Within ML-r2SCAN with HSE06 band edges, a Sc antisite on the N site (ScN) in monoclinic ordered Sc0.4Ga0.6N (Pm, monoclinic) (remark: further charges may be stable) is found to have a (+/0) defect level above the top of the valence band of 2.27 eV.
non-crystalline Nb2O5–La2O3 (59 mol% Nb2O5, 41 mol% La2O3) was studied in ML-r2SCAN+rVV10 (remark: a learned potential made the glass), where its elastic modulus equals 75 GPa.
monoclinic Al2 Hf1 N6 Nb3 (C2/m, monoclinic) was studied in ML-r2SCAN, where its Drude plasma energy ħΩ_p equals 3.87 eV.
Within ML-r2SCAN+rVV10, non-crystalline In2O3–SnO2–SiO2–GeO2 (25.8 mol% In2O3, 40.3 mol% SnO2, 25.2 mol% SiO2, 8.8 mol% GeO2) (remark: a learned potential made the glass) is found to have an elastic modulus of 101 GPa.
Within ML-r2SCAN, the (11-20) face of rhombohedral Al1 Au2 Mg11 Pd2 Zr2 (R-3m, rhombohedral) is found to have a WF of 3.50 eV.
non-crystalline Ge44Se23S33 (at.%) was studied in ML-r2SCAN+rVV10 (remark: a learned potential made the glass), where its E_form equals -0.18 eV/atom.
Interstitial H in InGa3O6 (P-1) was studied in ML-HSE06 (remark: further charges may be stable), where its (+/0) defect level above the top of the valence band equals 3.75 eV.
The Bi–Mn antisite pair in orthorhombic manganese bismuth (MnBi) (Cmcm, orthorhombic) (charge: 0) was studied in ML-r2SCAN+rVV10, where its defect formation energy E_form of a closely spaced antisite pair equals 2.12 eV.
Within ML-r2SCAN, CaZrF6 (R-3) (remark: without LO-TO splitting) is found to have a maximum zone-center phonon frequency (no LO-TO splitting) of 621 cm^-1.
Within ML-HSE06, the (010) face of orthorhombic carbon monoxide (CO) (Fddd, orthorhombic) (from the bulk band edges) is found to have an ionisation energy of 7.49 eV.
Within an ML model of the study of adsorption in HSE06+D4 (starting from r2SCAN's structures), the (110) face of tetragonal Mn1 Ru2 V5 (I4/mmm, tetragonal) is found to have an energy of adsorption of hydrogen from D4-corrected HSE06 of -1.17 eV.
Within ML-r2SCAN, a-HfO2 covered by Ru3Au (remark: a learned potential made the glass) is found to have a W_sep (unrelaxed) of 1.16 J/m^2.